Surrogate-model predictions

hexagonal La2O3 in P-3m1, C on La's site next to interstitial Mn / estimated HSE06 (remark: shallow levels aren't counted) / (3-/2-) charge transition level above the VBM: 3.99 eV
4H-silicon carbide, Si_C–Sb_C pair / ML-estimated HSE06 / binding energy Eb (Sb_C^•• + Si_C^• ⇌ (Sb_C–Si_C)^•••, energy cost of separating the pair): 0.09 eV
beta-gallium oxide in C2/m, Cr_i–Sc_Ga pair / surrogate HSE06 / binding energy Eb (Sc_Ga^× + Cr_i^••• ⇌ (Sc_Ga–Cr_i)^•••, energy cost of separating the pair): 0.03 eV
c-boron nitride, Cl_i–Re_B pair / surrogate HSE06 / binding energy Eb (Re_B^•• + Cl_i^• ⇌ (Re_B–Cl_i)^•••, energy cost of separating the pair): -1.1 eV
anatase titanium dioxide in I4_1/amd, Ni_i–Si_Ti pair / ML-HSE06 (remark: shallow levels aren't counted) / (+/2+) charge transition level above the VBM: 2.44 eV
CuAu-I ordered In0.5Ga0.5As in P-4m2, V_Ga–Mo_Ga pair, alloy with ordered site occupancy / estimated HSE06 / binding energy Eb (Mo_Ga^• + V_Ga′′ ⇌ (Mo_Ga–V_Ga)′, energy cost of separating the pair): 0.63 eV
MgO (magnesium oxide), Ni_i–Zn_Mg pair / surrogate HSE06 / binding energy Eb (Zn_Mg^× + Ni_i^× ⇌ (Zn_Mg–Ni_i)^×, energy cost of separating the pair): 0.5 eV
sapphire (alumina), H_i–Li_Al pair / ML-estimated HSE06 (remark: shallow levels aren't counted) / (3-/-) charge transition level above the VBM: 6.66 eV
α-quartz germanium dioxide, Ag diffusing interstitially, neutral / estimated HSE06 / migration barrier: 0.19 eV
GaN in P63mc, S migration by the interstitial mechanism, wurtzite, charge +2 / estimated HSE06 / migration barrier: 1.47 eV
beta-Si3N4 in P63/m, Ta on Si's site next to a vacancy of N / estimated HSE06 / binding energy Eb (Fermi energy at the valence band edge, energy cost of separating the pair): -0.76 eV
diamond-cubic Ge in Fd-3m, In on Ge's site next to interstitial Cr / ML-HSE06 (remark: shallow levels aren't counted) / (0/+) charge transition level above the VBM: 0.41 eV
ZnTe in F-43m, B on Zn's site next to P on Te's site / ML-HSE06 / binding energy Eb (B_Zn^• + P_Te′ ⇌ (B_Zn–P_Te)^×, energy cost of separating the pair): 0.52 eV
ZnSe (zinc selenide), Zr diffusing interstitially, neutral / estimated r2SCAN / migration barrier: 1.16 eV
rhombohedral perovskite lanthanum aluminate, N_O–Be_Al pair / estimated HSE06 / binding energy Eb (Be_Al^•• + N_O^•••• ⇌ (Be_Al–N_O)^••••••, energy cost of separating the pair): 1.56 eV
baddeleyite (zirconia), I_O–B_Zr pair / ML-predicted HSE06 / binding energy Eb (B_Zr^• + I_O^••• ⇌ (B_Zr–I_O)^••••, energy cost of separating the pair): 2.88 eV
monoclinic ordered Hf0.5Zr0.5O2 in Pc, P_Zr–Be_Hf pair, alloy with ordered site occupancy / ML-estimated HSE06 (remark: shallow levels aren't counted) / (-/+) charge transition level above the VBM: 1.32 eV
rutile SnO2 in P42/mnm, N on O's site next to interstitial Cr / ML-estimated HSE06 / binding energy Eb (N_O^× + Cr_i^••• ⇌ (N_O–Cr_i)^•••, energy cost of separating the pair): 0.6 eV
m-hafnium oxide, In_Hf–As_Hf pair / ML-HSE06 / binding energy Eb (Fermi level at the host's own trapped hole's level, energy cost of separating the pair): 0.12 eV
bixbyite indium oxide, Ta_In–Li_In pair / ML-estimated HSE06 / binding energy Eb (Li_In^× + Ta_In^•• ⇌ (Li_In–Ta_In)^••, energy cost of separating the pair): 0.52 eV
sphalerite (zinc sulfide), Ti_Zn–In_Zn pair / estimated HSE06 / binding energy Eb (neutral pair from neutral constituents, energy cost of separating the pair): 0.38 eV
2H-molybdenum disulfide in P6_3/mmc, Cr_i–Cr_i pair / surrogate HSE06 (remark: shallow levels aren't counted) / (0/+) charge transition level below the CBM: 0.2 eV
GaSb (gallium antimonide), V_Ga–Na_Ga pair / estimated HSE06 / binding energy Eb (Fermi energy at the conduction band edge, energy cost of separating the pair): -0.65 eV
cubic C (carbon) in Fd-3m, Cu_i–C_i pair / ML-estimated HSE06 (remark: shallow levels aren't counted) / (0/+) charge transition level above the VBM: 1.87 eV
α-quartz SiO2 in P3221, Be on Si's site next to Se on O's site / ML-predicted HSE06 / binding energy Eb (Be_Si^• + Se_O^• ⇌ (Be_Si–Se_O)^••, energy cost of separating the pair): 5.93 eV
Si (silicon), Si_i–C_i pair / estimated HSE06 / binding energy Eb (Fermi energy at mid-gap, energy cost of separating the pair): 3.1 eV
AlN (aluminum nitride), Ga_Al–As_N pair / ML-estimated HSE06 / binding energy Eb (As_N^•• + Ga_Al^× ⇌ (As_N–Ga_Al)^••, energy cost of separating the pair): 0.29 eV
bulk 2H-tungsten disulfide, Zr diffusing interstitially, +2 charge state / estimated r2SCAN / migration barrier: 1.61 eV
zircon (ZrSiO4), Se_O–Be_Si pair / ML-HSE06 / binding energy Eb (Be_Si^• + Se_O^•• ⇌ (Be_Si–Se_O)^•••, energy cost of separating the pair): 4.12 eV
zinc-blende SiGe in F-43m, P on Ge's site next to W on Si's site, an ordered alloy / ML-estimated HSE06 (remark: shallow levels aren't counted) / (0/+) charge transition level above the VBM: 0.73 eV
GaAs (gallium arsenide), Y_Ga–Li_Ga pair / surrogate HSE06 / binding energy Eb (Li_Ga^× + Y_Ga^× ⇌ (Li_Ga–Y_Ga)^×, energy cost of separating the pair): 0.23 eV
InP (indium phosphide), K_In–Cl_P pair / surrogate HSE06 / binding energy Eb (Fermi energy at the valence band edge, energy cost of separating the pair): 1.07 eV